Estimates for ideal, clean interfaces

estimated r2SCAN+rVV10 run on cubic ZrN (100)/orthorhombic Nb₂C (100) finished: ideal work of separation (W_sep) = 3.3 J/m^2
estimated r2SCAN+rVV10 run on Pm-3m Ti3AlC(100) on P6/mmm YCu5(0001) finished: ideal work of separation (W_sep) = 3.1 J/m^2
estimated r2SCAN+rVV10 run on cubic CdS (110)/rhombohedral RbSmS₂ (101̄4) finished: ideal work of separation (W_sep) = 0.6 J/m^2
estimated r2SCAN+rVV10 run on hexagonal Zn (0001)/trigonal Ti₃O (101̄1) finished: ideal work of separation (W_sep) = 3.1 J/m^2
estimated r2SCAN+rVV10 run on Sb (0001) coating on NbN (110) (remark: this method has passed no lab check, and failed one on pairs that react) finished: separation work = 1.3 J/m^2
estimated r2SCAN+rVV10 run on tetragonal WSi₂ (101)/cubic Rb₂O (111) (remark: this method failed a lab check: work of separation) finished: ideal work of separation (W_sep) = 0.8 J/m^2
estimated r2SCAN+rVV10 run on tetragonal Ti₅Se₄ (100)/cubic HfW₂ (111) finished: ideal work of separation (W_sep) = 2.2 J/m^2
estimated r2SCAN+rVV10 run on B20 PdGa (111)/fcc Ni (110) finished: ideal work of separation (W_sep) = 3.7 J/m^2